Output of a DFT surrogate for real and hypothetical materials (not first-principles results):

crystal, symmetry, case, theory, remark, result
miassite (Rh17S15), -, "neutral V_Rh center, rhodium-rich environment", ML-r2SCAN+rVV10, -, formation energy 0.6 eV
YSc2Al, P42/mcm, -, ML-r2SCAN, -, estimated band gap 0.0 eV
cerium(001) on top of sodium tantalate (010) (orthorhombic perovskite structure), -, -, ML-r2SCAN+rVV10, this method failed a lab check, work of separation 1.1 J/m²
bilayer Td-NbI2, -, -, ML-r2SCAN+rVV10, this method failed a lab check, work of separation 0.24 J/m²
K2Li4AsP, Pmm2, P on As's site, ML-r2SCAN with HSE06 band edges, further charges may be stable, transition level above valence band (0/-1) 1.9 eV
Zr4AsTe5, "C2/m, No. 12", -, ML-r2SCAN, -, resistivity at 300 K 104 μΩ cm
indium triphosphide/gallium nitride (000-1) stack, -, -, ML-r2SCAN with HSE06 band edges, this method failed a lab check, electron barrier 0.4 eV
CaTa2F12, "R-3, No. 148", -, ML-HSE06, -, estimated band gap 8.6 eV
In0.625Al0.125Ga0.25As/GaAs1−xSbx (x = 0.6875) interface on In0.75Al0.25As(001), -, -, ML-HSE06 + spin-orbit coupling, this method failed a lab check, electron barrier from the first layer into the second 0.5 eV
cadmium(0001) on top of gallium phosphate (01−12) (berlinite structure), -, -, ML-r2SCAN+rVV10, this method failed a lab check, work of separation 0.5 J/m²
K2TiF6, "P63mc, No. 186", -, ML-r2SCAN, -, shear modulus 14 GPa
Sr3Sc2P4, "Pnnm, No. 58", P_i center, ML-r2SCAN+rVV10 with HSE06 band edges, further charges may be stable, transition level above valence band (+1/0) 0.6 eV